Approximate values from a learned model for real and hypothetical materials (not simulated directly):

ML-r²SCAN+rVV10 run on a-(La2O3)0.414(ZrO2)0.496(Ta2O5)0.09 (remark: a learned potential made the glass) finished: volumetric mass density = 6.29 g/cm3
ML-r²SCAN+rVV10 run on a-(B2O3)0.544(Sc2O3)0.398(HfO2)0.058 (remark: a learned potential made the glass) finished: volumetric mass density = 3.12 g/cm3